Product: BiAgOTe
ML-estimated room-temperature thermal conductivity: 0.58 W/(m K)
Product: Ir2In
ML-estimated atomic volume: 15.71 Å³